Surrogate-model predictions

{"formula": "P63/mmc Ti3SiC2(0001) on P63/mmc Cr2AlC(0001)", "xc": "estimated r²SCAN+rVV10", "work of separation per unit area [J/m²]": 4.79}
{"formula": "Ni3N(0001) on TiO(001)", "xc": "estimated r²SCAN+rVV10", "work of separation per unit area [J/m²]": 3.62}
{"formula": "Ni2Ge(101) on BiTi8O7(010)", "xc": "estimated r²SCAN+rVV10", "work of separation per unit area [J/m²]": 2.38}
{"formula": "CuAl2(101) on GeSb2Te4(0001)", "xc": "estimated r²SCAN+rVV10", "remark": "this method failed a lab check: work of separation", "work of separation per unit area [J/m²]": 0.64}
{"formula": "Pnma NiSi(011) on I4/mmm In(001)", "xc": "estimated r²SCAN+rVV10", "work of separation per unit area [J/m²]": 1.7}
{"formula": "ThN(100) on GeS(100)", "xc": "estimated r²SCAN+rVV10", "remark": "this method failed a lab check: work of separation", "work of separation per unit area [J/m²]": 1.36}
{"formula": "MgB-terminated aluminium diboride-structured MgB2(10−14)–AgMg(110) interface", "xc": "estimated r²SCAN+rVV10", "remark": "this method has passed no lab check, and failed one on pairs that react", "interface separation energy [J/m²]": 1.94}
{"formula": "CrB-structured YSi(010)–Co(0001) interface", "xc": "estimated r²SCAN+rVV10", "remark": "this method has passed no lab check, and failed one on pairs that react", "interface separation energy [J/m²]": 2.71}
{"formula": "P42/mmc PtS(001) on F-43m BAs(100)", "xc": "estimated r²SCAN+rVV10", "work of separation per unit area [J/m²]": 1.38}
{"formula": "Pm-3m Ni3Si(110) on P-31m Ta2N(10-10)", "xc": "estimated r²SCAN+rVV10", "work of separation per unit area [J/m²]": 4.31}
{"formula": "Fm-3m PbS(100) on P63/m Si3N4(10-10)", "xc": "estimated r²SCAN+rVV10", "work of separation per unit area [J/m²]": 1.31}
{"formula": "P31c Si3N4(10-10) on P213 ZrOS(100)", "xc": "estimated r²SCAN+rVV10", "work of separation per unit area [J/m²]": 2.39}
{"formula": "Nb(100) on MgGeN2(100)", "xc": "estimated r²SCAN+rVV10", "remark": "this method failed a lab check: work of separation", "work of separation per unit area [J/m²]": 2.9}
{"formula": "TiB(001) on Ta(110)", "xc": "estimated r²SCAN+rVV10", "work of separation per unit area [J/m²]": 4.89}
{"formula": "Cmcm CsCuO(110) on P-3m1 CaI2(0001)", "xc": "estimated r²SCAN+rVV10", "work of separation per unit area [J/m²]": 0.16}
{"formula": "P-3m1 Ag2BaS2(0001) on P4/nmm BaHBr(001)", "xc": "estimated r²SCAN+rVV10", "work of separation per unit area [J/m²]": 0.37}